Li2ScRhO4 (C2/m); ML-r2SCAN; valence-band density-of-states effective mass: 5 m_e